Estimates, from a fitted model

Each compound, then its ML-estimated band gap [eV]
CdS3O10 (space group P2_1/c) is 6.1
TbV2IO8 is 2.7
TlOI is 1.8
SbHO2 is 3.4
europium zinc magnesium arsenide (EuZn1.6Mg0.4As2) is 1.0
Au3SiN4F is 2.1
silver tin phosphide (Ag4SnP10) is 1.0
Mn2NF is 3.2
Ca3(PS4)(PO4) (space group P-1) is 3.8
CaK4Se3O12 is 5.0
cesium terbium selenide (CsTbSe2) is 2.9
TaAg3S4 is 2.6
SiHgCu2Se4 (space group P3_221) is 1.3
rubidium europium chloride (Rb3EuCl6) is 3.0
sodium lithium osmium oxide (Na1.84Li0.16OsO4) is 0.8
SrLa8Si6PdO26 is 3.0
Sr3EuTm2P5S19 is 2.7
ordered Al0.5Ga0.5Sb is 1.2
BaGeSe3 is 2.0
cadmium indium antimonide (Cd3.96In0.04Sb3) is 0.52
BNiS3 (space group Pnma) is 1.2
strontium hafnium titanium oxide (SrHf0.19Ti0.81O3) is 3.3
barium scandium aluminum sulfide (Ba2ScAlS5) is 3.2
GeBH6C2NCl2 (space group R3c) is 5.0